{"formula": "stannite-type Cu2HgSnS4", "case": "one mercury and one copper atom with their lattice sites swapped, charge: 0", "xc": "ML-r2SCAN+rVV10", "antisite pair formation energy (nearby sites) [eV]": 0.29}
{"formula": "Sb8Se9", "sg": "C2/m", "case": "Sb and Se on each other's sites, charge: 0", "xc": "ML-r2SCAN+rVV10", "antisite pair formation energy (nearby sites) [eV]": 0.55}
{"formula": "V3Te4", "sg": "P63/m", "case": "V and Te on each other's sites, charge: 0", "xc": "ML-r2SCAN+rVV10", "antisite pair formation energy (nearby sites) [eV]": 5.61}
{"formula": "NiAl", "sg": "Pnma, orthorhombic", "case": "one nickel and one aluminum atom with their lattice sites swapped, charge: 0", "xc": "ML-r2SCAN", "antisite pair formation energy (nearby sites) [eV]": 2.50}
{"formula": "ordered MoSe1.5S0.5", "sg": "P3m1, trigonal", "case": "one sulfur and one selenium atom with their lattice sites swapped, charge: 0", "xc": "ML-r2SCAN+rVV10", "antisite pair formation energy (nearby sites) [eV]": -0.11}
{"formula": "YGaBa", "sg": "Cmcm, orthorhombic", "case": "one gallium and one yttrium atom with their lattice sites swapped, charge: 0", "xc": "ML-r2SCAN+rVV10", "antisite pair formation energy (nearby sites) [eV]": 2.32}
{"formula": "Sr2ZnSn2", "sg": "C2/m, monoclinic", "case": "one tin and one zinc atom with their lattice sites swapped, charge: 0", "xc": "ML-r2SCAN", "antisite pair formation energy (nearby sites) [eV]": 0.86}
{"formula": "ScAlP2", "sg": "I-42d, tetragonal", "case": "one aluminum and one scandium atom with their lattice sites swapped, charge: 0", "xc": "ML-r2SCAN", "antisite pair formation energy (nearby sites) [eV]": 0.69}
{"formula": "CaSr3Ag", "sg": "P21/c, monoclinic", "case": "one calcium and one strontium atom with their lattice sites swapped, charge: 0", "xc": "ML-r2SCAN", "antisite pair formation energy (nearby sites) [eV]": -0.03}
{"formula": "Li8Pd3", "sg": "R-3m, rhombohedral", "case": "one lithium and one palladium atom with their lattice sites swapped, charge: 0", "xc": "ML-r2SCAN", "antisite pair formation energy (nearby sites) [eV]": 0.68}
{"formula": "AlGe3N5", "sg": "P63/mmc, hexagonal", "case": "one germanium and one nitrogen atom with their lattice sites swapped, charge: 0", "xc": "ML-r2SCAN", "antisite pair formation energy (nearby sites) [eV]": 6.11}
{"formula": "Gd2SiO4", "sg": "Pnma, orthorhombic", "case": "one silicon and one gadolinium atom with their lattice sites swapped, charge: 0", "xc": "ML-r2SCAN", "antisite pair formation energy (nearby sites) [eV]": 4.57}
{"formula": "Pt2TiGe", "sg": "P63/mmc", "case": "Ti and Ge on each other's sites, charge: 0", "xc": "ML-r2SCAN", "antisite pair formation energy (nearby sites) [eV]": 1.19}
{"formula": "FeGa4", "sg": "Im-3m, cubic", "case": "one gallium and one iron atom with their lattice sites swapped, charge: 0", "xc": "ML-r2SCAN", "antisite pair formation energy (nearby sites) [eV]": 2.56}
{"formula": "SrSn2Te3", "sg": "Pcca, orthorhombic", "case": "one tin and one strontium atom with their lattice sites swapped, charge: 0", "xc": "ML-r2SCAN+rVV10", "antisite pair formation energy (nearby sites) [eV]": 0.35}
{"formula": "melilite-type Ba2ZnGe2O7", "case": "one germanium and one zinc atom with their lattice sites swapped, charge: 0", "xc": "ML-r2SCAN", "antisite pair formation energy (nearby sites) [eV]": 1.51}
{"formula": "ZnAlO2", "sg": "R-3m, rhombohedral", "case": "one aluminum and one zinc atom with their lattice sites swapped, charge: 0", "xc": "ML-r2SCAN", "antisite pair formation energy (nearby sites) [eV]": 3.27}
{"formula": "Y4MgZnAl2", "sg": "R-3m, rhombohedral", "case": "one zinc and one yttrium atom with their lattice sites swapped, charge: 0", "xc": "ML-r2SCAN", "antisite pair formation energy (nearby sites) [eV]": 1.90}
{"formula": "Ba6IrIn2", "sg": "P21/c, monoclinic", "case": "one barium and one indium atom with their lattice sites swapped, charge: 0", "xc": "ML-r2SCAN", "antisite pair formation energy (nearby sites) [eV]": 1.26}
{"formula": "RbPtAg", "sg": "Pc, monoclinic", "case": "one platinum and one silver atom with their lattice sites swapped, charge: 0", "xc": "ML-r2SCAN", "antisite pair formation energy (nearby sites) [eV]": 0.37}
{"formula": "Na2HgSiSe4", "sg": "I-4, tetragonal", "case": "one sodium and one mercury atom with their lattice sites swapped, charge: 0", "xc": "ML-r2SCAN", "antisite pair formation energy (nearby sites) [eV]": 0.55}
{"formula": "CH7N9", "sg": "P21/c", "case": "H and C on each other's sites, charge: 0", "xc": "ML-r2SCAN", "antisite pair formation energy (nearby sites) [eV]": 1.26}
{"formula": "CaY4Cu3Ag4", "sg": "P-62m", "case": "Cu and Ag on each other's sites, charge: 0", "xc": "ML-r2SCAN", "antisite pair formation energy (nearby sites) [eV]": 0.04}
{"formula": "LaZrGa3", "sg": "Cmcm, orthorhombic", "case": "one lanthanum and one gallium atom with their lattice sites swapped, charge: 0", "xc": "ML-r2SCAN", "antisite pair formation energy (nearby sites) [eV]": 3.66}